Mg3Zr2VN6 in P-1 by ML-DFT-r2SCAN -> Poisson's ratio σ 0.210
TaSeIrNi in Pmmm, orthorhombic by ML-DFT-r2SCAN -> imaginary part of the dielectric function at 633 nm 20.9
LaYB12 in P4/mmm, tetragonal by ML-DFT-r2SCAN -> reflectance at the local minimum of the reflection spectrum 5.8 %
Ga3Fe4Rh3S10 in P3m1 by ML-DFT-r2SCAN -> elastic stiffness C12 49 GPa
Sr7BaMnTi7O24 in R3m, rhombohedral by ML-r2SCAN+U -> energy separation to the next valence band of the same spin 0.000 eV
Ca2CrMo2O8 in P-1, triclinic by ML-r2SCAN+U shifted to the HSE06 gap -> predicted absorption edge offset above E_g 0.086 eV
Pd3Ir in Fm-3m, cubic by ML-DFT-r2SCAN -> modulus of the electron spin polarization P(E_F) 15.9 %
Zn2Al2SnAs4Se in I-4m2, tetragonal, 300 K by ML-DFT-r2SCAN -> frequency ω at which the normalized cumulative κ_L reaches 50% 46.0 cm^-1
LiCuHf2S5 in Cmcm by ML-r2SCAN with spin–orbit coupling -> conduction-band spin splitting 0.0 meV
Cu7Zn5Os4O24 in P1, triclinic by ML-DFT-r2SCAN -> modulus of the electron spin polarization P(E_F) 43.6 %
Ca6TbPaGe3O16 in P31m, trigonal, Pa monovacancy (V_Pa), Δμ at the growth limit of lowest defect ΔH_f by ML-r2SCAN with HSE06 band edges (remark: further charges may be stable) -> defect formation energy at the valence band maximum (q = +2) 4.35 eV
ZrCrCoGe5 in P2_1/m, monoclinic by ML-DFT-r2SCAN -> electronic density of states at the Fermi level N(E_F) 0.327 per eV per atom